* amorphous hafnium aluminum yttrium silicon oxynitride (Al/(Hf+Al+Y+Si) = 0.2, Y/(Hf+Al+Y+Si) = 0.17, Si/(Hf+Al+Y+Si) = 0.14, N/(N+O) = 0.22): ML-r2SCAN+rVV10 (remark: a learned potential made the glass) Young's modulus 140 GPa
* amorphous silicon zirconium oxynitride (Zr/(Si+Zr) = 0.04, N/(N+O) = 0.64): ML-r2SCAN+rVV10 (remark: a learned potential made the glass) Young's modulus 191 GPa
* amorphous Al67Y28Hf5 oxynitride with 24% N: ML-r2SCAN+rVV10 (remark: a learned potential made the glass) Young's modulus 142 GPa
* a-Zn₀.₅₁Sn₀.₄₁Ge₀.₀₈O₁.₄₉: ML-r2SCAN+rVV10 (remark: a learned potential made the glass) Young's modulus 110 GPa
* a-Co₀.₄₄W₀.₁₆B₀.₄: ML-r2SCAN meta-GGA (remark: a learned potential made the glass; the modulus is about 15% above a fully relaxed glass's) Young's modulus 244 GPa
* a-W₀.₁₁B₀.₂₆C₀.₁₆N₀.₄₇ (density 2.786 g/cm³): ML-r2SCAN+rVV10 (remark: a learned potential made the glass) Young's modulus 338 GPa
* a-In₀.₅₂Al₀.₂₂W₀.₁₇Zn₀.₀₉O₁.₇₁: ML-r2SCAN+rVV10 (remark: a learned potential made the glass) Young's modulus 98 GPa
* amorphous Ba74Sb21Zn5 oxide: ML-r2SCAN+rVV10 (remark: a learned potential made the glass) Young's modulus 43 GPa
* a-In₀.₄₂Sn₀.₄₁Ga₀.₁₇Ox: ML-r2SCAN+rVV10 (remark: a learned potential made the glass) Young's modulus 119 GPa
* amorphous Fe73Pd27: ML-r2SCAN meta-GGA (remark: a learned potential made the glass; the modulus is about 15% above a fully relaxed glass's) Young's modulus 115 GPa
* a-Ge₀.₂₇Sb₀.₂Se₀.₅₃: ML-r2SCAN+rVV10 (remark: a learned potential made the glass) Young's modulus 22 GPa
* a-Ge₀.₂₂As₀.₅₁Te₀.₁₆S₀.₁₁: ML-r2SCAN+rVV10 (remark: a learned potential made the glass) Young's modulus 30 GPa
* amorphous Si82Al11B7 oxynitride with 20% N: ML-r2SCAN+rVV10 (remark: a learned potential made the glass) Young's modulus 96 GPa
* a-Mg₀.₈₇Ti₀.₁₃O₁.₁₃: ML-r2SCAN+rVV10 (remark: a learned potential made the glass) Young's modulus 123 GPa
* a-Nb₀.₇₄Sc₀.₂₆O₂.₂₄: ML-r2SCAN+rVV10 (remark: a learned potential made the glass) Young's modulus 83 GPa
* a-Zn₀.₄₇Sn₀.₃₃Al₀.₂O₁.₄₃: ML-r2SCAN+rVV10 (remark: a learned potential made the glass) Young's modulus 118 GPa
* a-B₀.₄₈Sn₀.₂₂Al₀.₁₆Ti₀.₁₄O₁.₆₈: ML-r2SCAN+rVV10 (remark: a learned potential made the glass) Young's modulus 80 GPa
* a-Si₀.₆₄Al₀.₂₂Ca₀.₁₄O₁.₇₅: ML-r2SCAN+rVV10 (remark: a learned potential made the glass) Young's modulus 73 GPa
* amorphous B47N52H1 at 3.420 g/cm³: ML-r2SCAN+rVV10 (remark: a learned potential made the glass) Young's modulus 634 GPa
* amorphous aluminum silicon boron oxynitride (Si/(Al+Si+B) = 0.25, B/(Al+Si+B) = 0.22, N/(N+O) = 0.43): ML-r2SCAN+rVV10 (remark: a learned potential made the glass) Young's modulus 159 GPa
* amorphous Hf48Nb46C6 oxide: ML-r2SCAN+rVV10 (remark: a learned potential made the glass) Young's modulus 99 GPa
* a-Mg₀.₄₃Al₀.₃₆Si₀.₂₁O₁.₃₉: ML-r2SCAN+rVV10 (remark: a learned potential made the glass) Young's modulus 118 GPa
* amorphous Ti₀.₆Zr₀.₂₉B₀.₁₁ alloy: ML-r2SCAN meta-GGA (remark: a learned potential made the glass; the modulus is about 15% above a fully relaxed glass's) Young's modulus 88 GPa
* amorphous Co₀.₆₉Fe₀.₁₂B₀.₁₉ alloy: ML-r2SCAN meta-GGA (remark: a learned potential made the glass; the modulus is about 15% above a fully relaxed glass's) Young's modulus 177 GPa
* amorphous Fe₀.₄₈Ta₀.₀₉Cr₀.₀₈B₀.₃₅ alloy: ML-r2SCAN meta-GGA (remark: a learned potential made the glass; the modulus is about 15% above a fully relaxed glass's) Young's modulus 211 GPa
* a-Ti₀.₅La₀.₅O₁.₇₅: ML-r2SCAN+rVV10 (remark: a learned potential made the glass) Young's modulus 95 GPa
* a-Cu₀.₆₄P₀.₂Se₀.₁₆: ML-r2SCAN meta-GGA (remark: a learned potential made the glass; the modulus is about 15% above a fully relaxed glass's) Young's modulus 58 GPa
* a-Al₀.₆₃Ti₀.₃₇O₁.₆₉: ML-r2SCAN+rVV10 (remark: a learned potential made the glass) Young's modulus 148 GPa
* amorphous W58B34Ga8: ML-r2SCAN meta-GGA (remark: a learned potential made the glass; the modulus is about 15% above a fully relaxed glass's) Young's modulus 270 GPa
* a-W₀.₄Ir₀.₁Mo₀.₀₈B₀.₄₂: ML-r2SCAN meta-GGA (remark: a learned potential made the glass; the modulus is about 15% above a fully relaxed glass's) Young's modulus 278 GPa
* amorphous S48Al31Si21 oxide: ML-r2SCAN+rVV10 (remark: a learned potential made the glass) Young's modulus 56 GPa
* a-Ge₀.₀₇Sb₀.₁₁S₀.₈₂: ML-r2SCAN+rVV10 (remark: a learned potential made the glass) Young's modulus 13 GPa